Machine-learning estimates, not calculations

crystal & symmetry & case & functional & remark & result \\
\hline
wurtzite gallium(III) nitride & - & Ga(i)–N(i) & ML-predicted HSE06 & - & binding energy Eb ((Ga(i)-N(i))^•• from Ga(i)^•• + N(i)^×, isolated defects minus complex) 2.69 eV \\
4H-carborundum & - & Cl(C)–Pd(Si) & ML-predicted HSE06 & shallow levels aren't counted & (0/−1) thermodynamic transition level above the valence band edge 2.77 eV \\
alpha-quartz germanium oxide & - & Si(O)–Zr(Ge) & ML-predicted HSE06 & shallow levels aren't counted & (+2/+1) thermodynamic transition level above the valence band edge 2.7 eV \\
baddeleyite (zirconium oxide) & - & Na(Zr)–Si(Zr) & estimated HSE06 & - & binding energy Eb (Fermi level at the host's own trapped hole's level, isolated defects minus complex) 0.72 eV \\
HfZrO4 & Pc & Si on Hf's site next to Zn on Zr's site, an ordered alloy & estimated HSE06 & shallow levels aren't counted & (−2/−4) thermodynamic transition level below the conduction band edge 0.29 eV \\
wurtzite aluminium nitride & P6_3mc & diffusion of interstitial Si, q=+2 & ML-predicted HSE06 & - & migration barrier 1.14 eV \\
2H-molybdenum(IV) sulfide & - & B(Mo)–V(Mo) & ML-estimated HSE06 & - & binding energy Eb (neutral pair from neutral constituents, isolated defects minus complex) 1.61 eV \\
cubic gallium(III) arsenide & - & Re(Ga)–Sb(Ga) & estimated HSE06 & - & binding energy Eb ((Re(Ga)-Sb(Ga))^• from Re(Ga)′ + Sb(Ga)^••, isolated defects minus complex) 0.61 eV \\
polar orthorhombic hafnium dioxide & Pca2_1 & diffusion of interstitial Mn, q=+2 & ML-r2SCAN & - & migration barrier 2.83 eV \\
InGaZnO4 & P2/m & Se on O's site next to interstitial Li, an ordered alloy & ML-HSE06 & - & binding energy Eb ((Se(O)-Li(i))^• from Se(O)^× + Li(i)^•, isolated defects minus complex) 0.18 eV \\
cubic zinc(II) selenide & - & Al(Zn)–As(Zn) & surrogate HSE06 & shallow levels aren't counted & (+2/+1) thermodynamic transition level above the valence band edge 1.3 eV \\
beta-Ga2O3 & C2/m & Te on O's site next to W on Ga's site & estimated HSE06 & - & binding energy Eb (neutral pair from neutral constituents, isolated defects minus complex) 0.32 eV \\